Approximate values from a learned model for known or invented materials (not first-principles results).

ML-DFT-r2SCAN gives the PrSn5Al4 (1 1 0) surface (Pmmm) a surface energy γ of 0.55 J/m².
ML-DFT-r2SCAN predicts that Ta12Ni3H5Au10 (F-43m) has an estimated band gap E_g of 0.00 eV.
ML-DFT-r2SCAN predicts that the (221) surface of CoTiPd2 (Fm-3m) has a surface energy γ of 1.92 J/m².
an ML model of a dielectric-dependent hybrid+SOC gives AgTa0.75Nb0.25O3/NaSbO3 on NaNbO3(001) (remark: this method failed a lab check) a valence band step from NaSbO3 to AgTa0.75Nb0.25O3 of 1.62 eV.